Approximate values from a learned model for known or invented materials

[ML-r2SCAN meta-GGA] Zr2FeZn(111) surface (space group Fm-3m, #225): surface energy σ = 1.84 J m-2
[ML-r2SCAN meta-GGA] Na2HgO2 (space group I4/mmm) (remark: without LO-TO splitting): top zone-centre optical mode = 630 cm⁻¹
[ML-r2SCAN+U] AlP2O6 (space group C2/m, #12): effective mass (holes) = 2.87 m0
[ML-r2SCAN meta-GGA] Co4Ni8Pt (space group Cc, #9): plasma frequency ω_p = 5.10 eV
[ML-r2SCAN+rVV10] YAl6GaO12 (space group Pc): bulk modulus B_0 = 220 GPa
[ML-r2SCAN+rVV10] CaSiAs2(213) surface (space group I-42d, #122): surface energy σ = 0.81 J m-2
[ML-r2SCAN with HSE06's shift] amorphous Si71Bi18B11 oxide (remark: a learned potential made the glass; this method failed a lab check): estimated Tauc gap = 4.98 eV
[ML-r2SCAN meta-GGA] InRhO3 (space group R-3c), (10-14) surface, from the bulk band edges: VBM depth below vacuum = 5.77 eV